Estimated by a model fitted to DFT

rhombohedral LaAlO3 (10-14)/SiC (110) [F-43m]; ML-estimated r2SCAN+rVV10; work of interfacial separation 3.3 J/m^2
orthorhombic Cu2CdSiS4 (010)/rhombohedral Sb2Te2Se (0001); ML-estimated r2SCAN+rVV10; work of interfacial separation 0.3 J/m^2
P63/mmc Ti(10-10) on P42/mnm IrO2(101); ML-estimated r2SCAN+rVV10; work of interfacial separation 7.1 J/m^2
Pm-3m SrHg(110) on F-43m ScPtSb(110); ML-estimated r2SCAN+rVV10 (remark: this method failed a lab check: work of separation); work of interfacial separation 1.6 J/m^2